Estimated by a model fitted to DFT

Formula & Space group & System & Theory & Remark & Result \\
\hline
c-indium oxide & - & pair made of substitutional F on the O site and substitutional Sr on the In site & ML-predicted HSE06 & shallow levels aren't counted & transition level above valence band (+1/0) 0.33 eV \\
α-alumina & R-3c & pair made of substitutional Te on the O site and interstitial F & estimated HSE06 & shallow levels aren't counted & transition level above valence band (0/-1) 2.83 eV \\
diamond-cubic silicon & - & Si-vacancy-assisted migration of Si-site vanadium, -2 charge state & ML-predicted r²SCAN & - & migration barrier 1.69 eV \\
zinc-blende SiGe & F-43m & interstitial Cr next to interstitial Fe, an ordered alloy & ML-HSE06 & - & binding energy (positive if they attract) (Cr_i(+1) + Fe_i(+1) → Cr_i–Fe_i(+2)) 0.26 eV \\
cubic diamond (carbon) & - & pair made of a substitutional B impurity and interstitial Be & ML-HSE06 & shallow levels aren't counted & transition level above valence band (0/-1) 4.83 eV \\
InGaZnO4 & P2/m & Sn on Zn's site next to Sn on Zn's site, an ordered alloy & ML-estimated HSE06 & shallow levels aren't counted & transition level above valence band (+4/+2) 2.45 eV \\
bixbyite scandium oxide & - & O-vacancy-assisted migration of O-site Br, +1 charge state & ML-estimated HSE06 & - & migration barrier 3.22 eV \\
2H-tungsten diselenide & P6$_3$/mmc & pair made of substitutional Be on the W site and interstitial H & ML-HSE06 & - & binding energy (positive if they attract) (Be_W(-2) + H_i(+1) → Be_W–H_i(-1)) 1.36 eV \\